- orthorhombic ordered TiGe$_{0.5}$Si$_{0.5}$ [Amm2, No. 38]: ML-r2SCAN resistivity ρ at 300 K 24.6 μΩ-cm
- Ga$_{2}$AsP(001) with a Ti$_{5}$Ge$_{3}$ overlayer: ML-r2SCAN interface energy E$_{int}$ 0.31 J m-2